* platinum(100)/1L-HfSe$_{2}$ contact: ML-r2SCAN+rVV10 with HSE06 band edges (remark: this method failed a lab check) n-type SBH 0.5 eV
* lutetium titanate (110) grown on rhombohedral alumina(0001): ML-r2SCAN+rVV10 (remark: this method failed a lab check) W$_{sep}$ 1.7 J/m²